Estimates, from a fitted model

# ML-estimated compression modulus [GPa]; ML-estimated average volume per atom [Å³]; ML-estimated total thermal conductivity [W m⁻¹ K⁻¹]; ML-estimated Young modulus [GPa]; ML-estimated formation enthalpy [eV/atom]
Ti(SeO<sub>4</sub>)<sub>2</sub> is 44.4 13.16 2.87 90 -1.4
Rb<sub>6</sub>Ge<sub>2</sub>O<sub>7</sub> is 38.0 20.1 1.19 36 -2.0
Ba1.94Sr0.06MnS3 is 48.3 27.2 1.22 65 -2.0
SrSiP<sub>2</sub> is 61 22.7 5.6 75 -0.9
GdGa<sub>3</sub>Cr intermetallic is 88 17.91 10.7 140 -0.46
LuV<sub>2</sub> intermetallic is 92 18.45 10.5 73 0.00
SmH<sub>3</sub> (samarium(III) hydride) is 78 10.32 5.3 110 -0.61
indium praseodymium nitride (InPrN<sub>3</sub>) is 138 13.93 4.72 180 -0.53
Ca3Mn4Te3H12O23 is 75 10.10 1.98 90 -1.7
palladium carbide (Pd<sub>3</sub>C) is 177 12.73 18.9 130 0.04
Ho2RhGe6 is 101 19.01 9.1 140 -0.65
CsLaF4 is 44.0 18.89 1.97 50 -4.0
titanium aluminum germanide (TiAl<sub>0.06</sub>Ge<sub>1.94</sub>) is 120 16.02 23.1 200 -0.48
HoAl<sub>2</sub>Rh<sub>2</sub> intermetallic is 132 17.33 33.1 120 -1.0
Fe<sub>3</sub>C<sub>0.044</sub>N<sub>1.056</sub> is 168 10.18 8.3 190 -0.08
lanthanum sulfide (La<sub>5</sub>S<sub>9</sub>) is 76 23.7 1.73 90 -2.3
As<sub>0.15</sub>Cu<sub>0.138</sub>Ca<sub>0.012</sub>Te<sub>0.7</sub> is 27.4 29.9 0.75 34 -0.10
RbCr(SeO<sub>4</sub>)<sub>2</sub> is 31.7 15.07 2.28 52 -1.4
titanium aluminum chloride (TiAlCl<sub>2</sub>) is 32.5 21.0 2.71 52 -1.4
vanadium molybdenum oxide (V<sub>0.78</sub>Mo<sub>0.22</sub>O<sub>2</sub>) is 179 10.45 3.16 210 -2.4
vanadium germanide (VGe<sub>3</sub>) is 118 15.74 10.9 220 -0.12
molybdenum vanadium oxide (Mo<sub>3</sub>V<sub>2</sub>O<sub>10</sub>) is 213 10.58 7.0 230 -2.2
SrCu<sub>2</sub>In intermetallic is 49.2 22.6 38.8 65 -0.22
erbium vanadium sulfide (Er<sub>4</sub>V<sub>6</sub>S<sub>21</sub>) is 48.1 20.3 2.17 58 -1.3
barium iodide (Ba<sub>0.2</sub>I<sub>0.8</sub>) is 14.3 43.8 0.490 17 -1.2
Rh<sub>0.8</sub>Ir<sub>0.2</sub>Sn<sub>2</sub> intermetallic (#61) is 124 19.80 15.8 150 -0.43
TeMo is 48.2 22.7 7.1 60 -0.26
Al<sub>0.53</sub>Pt<sub>3.47</sub> intermetallic is 271 14.76 33.1 200 -0.35
Zr<sub>3</sub>GaCu<sub>3</sub>Ag<sub>3</sub>F<sub>24</sub> is 44.6 13.54 0.98 53 -2.8
calcium selenide (CaSe<sub>2</sub>) is 51 25.4 2.13 66 -1.5
niobium phosphide (Nb<sub>9</sub>P<sub>2</sub>) is 202 16.75 10.7 240 -0.45
SbAu<sub>3</sub>O<sub>6</sub> is 113 13.39 5.2 110 -0.52